Machine-learning estimates, not calculations

crystal, space group, system, method, remark, result
bulk 2H-MoS2, -, Co at an interstitial site and substitutional Se on the S site on neighbouring sites, ML-predicted HSE06, -, binding energy (positive if they attract) (between neutral defects) -0.07 eV
diamond cubic Si, -, one Na atom in an interstitial position and one H atom in an interstitial position side by side, ML-predicted HSE06, -, "energy lowering upon pairing, H_i(-1) + Na_i(+1) → H_i–Na_i(0) 1 eV"
alpha-quartz SiO2, P3221, complex of Cd replacing a Si atom and a Sc atom occupying a Si site, ML-HSE06, shallow levels aren't counted, location of ε(+2/+1) above the valence band edge 0.07 eV
zinc-blende GaAs, -, F occupying one As site directly beside In on the Ga sublattice, surrogate HSE06, shallow levels aren't counted, position of the +2/0 level above the VBM 0.6 eV
α-Al2O3, -, Ge_Al-C_i complex, estimated HSE06, -, neutral binding energy 2 eV
"Hf0.5Zr0.5O2 in hafnia's polar orthorhombic form, with Hf and Zr in alternate (001) planes", -, one Al atom in place of a host Zr atom and Ca occupying one Zr site side by side, ML-estimated HSE06, shallow levels aren't counted, +1/0 ionization level above the VBM 0.72 eV
4H-SiC, -, C_Si-Ti_Si complex, estimated HSE06, -, binding energy (positive if they attract) (Fermi level at the conduction band's bottom) 0.26 eV
AlN, -, tungsten on the aluminum site complexed with an interstitial vanadium atom, ML-HSE, shallow levels aren't counted, transition level above valence band (+6/+5) 0.59 eV
GeO2, P3121, "As_int^+1, α-quartz", ML-HSE06, -, kinetic barrier to long-range diffusion 1.01 eV
rock-salt MgO, -, complex of K substituting for Mg and Se on the O site, ML-estimated HSE06, shallow levels aren't counted, +3/+2 thermodynamic level below the CBM 5.83 eV
tetragonal SnO, -, Te_O-F_i complex, surrogate HSE06, -, energy gain upon Te_O(0) + F_i(+1) → Te_O–F_i(+1) 0.42 eV
HfO2, Pca21, S in place of one O atom paired with interstitial Cu, surrogate HSE06, shallow levels aren't counted, -2/-3 charge-state transition energy above the VBM 5.88 eV
BN, F-43m, Y_B substitutional defect and one Li atom in place of a host B atom on neighbouring sites, surrogate HSE06, -, binding energy (Fermi level at the valence band's top) 1.81 eV
β-Si3N4, -, Ti-on-Si substitution adjacent to one Sn atom in place of a host Si atom, surrogate HSE06, -, complex binding energy for total charge -2 0.45 eV
zinc-blende ZnSe, -, Sn replacing a Zn atom paired with a H atom at an interstitial site, ML-predicted HSE06, -, binding energy of the complex formed via Sn_Zn(0) + H_i(+1) → Sn_Zn–H_i(+1) 1.29 eV
zinc-blende InP, -, S substituting for P with substitutional Li on the In site as its nearest neighbour, ML-predicted HSE06, shallow levels aren't counted, thermodynamic 0/-1 level above the valence band 0.09 eV
germanium, -, P_Ge substitutional defect with an interstitial Li atom as its nearest neighbour, surrogate HSE06, shallow levels aren't counted, +2/0 thermodynamic level (from VBM) 0.55 eV
C, Fd-3m, substitutional Ga paired with a vanadium interstitial, ML-estimated DFT-HSE06, -, complex binding energy (positive if bound) for EF at the VBM 2.23 eV
anatase TiO2, -, As(O) diffusing via V(O) carrying total charge -1, ML-estimated HSE06, -, kinetic barrier to long-range diffusion 2.9 eV
wurtzite GaN, P63mc, nearest-neighbor pair of Mn on the Ga site and As on the Ga site, ML-estimated HSE06, shallow levels aren't counted, transition level above valence band (0/-1) 2.95 eV
bulk 2H-WSe2, -, Sn interstitial [+2], ML-r2SCAN, -, activation energy for migration 1.58 eV
TiN, -, "Cd_Ti–V_Ti complex, rock-salt", estimated r2SCAN, -, migration barrier 3.43 eV
ZnTe, F-43m, "interstitial Ge diffusion, zinc-blende, charge +2", ML-predicted r2SCAN, -, migration enthalpy 0.82 eV
bixbyite Y2O3, -, nearest-neighbor pair of interstitial carbon and a tungsten atom occupying an yttrium site, ML-estimated HSE06, shallow levels aren't counted, ε(+2/+1) above the valence band maximum 2.71 eV